Surrogate-model predictions

1. monoclinic zirconia (P2₁/c), Yᵢ diffusion, 3+ charge state: ML-estimated r2SCAN migration barrier 2.05 eV